ML-HSE06 hybrid DFT predicts that the (10-12) surface of Fe2ReAgF11 (space group P-31c) (from the bulk band edges) has a valence band maximum below the vacuum level of 7.92 eV.
ML-r2SCAN meta-GGA gives the Cd1 Na1 O4 V1(001) surface (space group Cmcm, orthorhombic) (from the bulk band edges) a valence band maximum below the vacuum level of 6.30 eV.